# Values estimated by a neural network for materials that may not exist (not first-principles results)

With ML-r2SCAN, we obtain for SrYPt2Cu4 (space group Immm) an imaginary part of the dielectric function at 633 nm of 15.